Estimated by a model fitted to DFT

crystal; method; remark; work of separation [J m⁻²]
Fm-3m YSb(100) deposited on Fm-3m Co2MnGe(110); surrogate r²SCAN+rVV10; -; 2
Im-3m V(110) deposited on Pnnm Zr2Se(010); surrogate r²SCAN+rVV10; -; 3.5
Pm-3m TmTl(111) deposited on R-3m B6O(10-11); surrogate r²SCAN+rVV10; this method failed a lab check: work of separation; 3.3
P42/mnm GeO2(100) deposited on I4/mmm Ba2ZrO4(001); surrogate r²SCAN+rVV10; -; 0.6
Fm-3m VN(100) on P21/m Ta2Se3(10-1); surrogate r²SCAN+rVV10; -; 0.8
I4/mmm In(101) deposited on P63/mmc SrIn2P2(0001); surrogate r²SCAN+rVV10; this method failed a lab check: work of separation; 1.4
P63/mmc Be(10-11) deposited on I-42d CuInSe2(101); surrogate r²SCAN+rVV10; this method failed a lab check: work of separation; 1.3
Fd-3m MgCu2(100) deposited on Pm-3m NbRh3(100); surrogate r²SCAN+rVV10; -; 3.7
P63/mmc Tc(10-10) on Pnnm CrB4(101); surrogate r²SCAN+rVV10; -; 4.3
Fm-3m Cu(100) deposited on R-3m B6O(01-12); surrogate r²SCAN+rVV10; this method failed a lab check: work of separation; 2.9
Fd-3m LuRh2(111) on Fd-3m YPt2(111); surrogate r²SCAN+rVV10; -; 4.8
R-3m CuInO2(01-12) on P63cm YInO3(10-10); surrogate r²SCAN+rVV10; -; 1.2
Fd-3m ScNi2(100) deposited on Fm-3m HfN(100); surrogate r²SCAN+rVV10; -; 2.7
P63mc InN(10-10) deposited on I-42m Cu2CdGeSe4(001); surrogate r²SCAN+rVV10; -; 1.1
Fd-3m ZrMo2(100) deposited on Pm-3m HoRh(100); surrogate r²SCAN+rVV10; -; 4.7
P63/mmc AuSn(10-11) on Pm-3m NiAl(110); surrogate r²SCAN+rVV10; -; 2.1
Fd-3m LaMg2(100) deposited on Fm-3m Li2Se(110); surrogate r²SCAN+rVV10; this method failed a lab check: work of separation; 0.7
I4/mcm Nb5Si3(101) on P63/mmc Dy(10-10); surrogate r²SCAN+rVV10; -; 3.1
Pm-3m LaB6(111) deposited on P-31c Ti3O(0001); surrogate r²SCAN+rVV10; -; 3.3
P63/mcm Ti5Si3(0001) deposited on P-31m InSiTe3(0001); surrogate r²SCAN+rVV10; this method failed a lab check: work of separation; 2.3
Pnma Sb2S3(101) deposited on Pnma Na2S5(011); surrogate r²SCAN+rVV10; -; 0.3
Zn(0001) on BaWO4(001) (scheelite structure); surrogate r²SCAN+rVV10; this method failed a lab check: a work of adhesion's change between two substrates; 0.3
P6/mmm CoSn(10-10) deposited on I-42d AgGaS2(110); surrogate r²SCAN+rVV10; this method failed a lab check: work of separation; 1.6
Fm-3m NbC(100) deposited on Pm-3m LaPb3(100); surrogate r²SCAN+rVV10; -; 1.4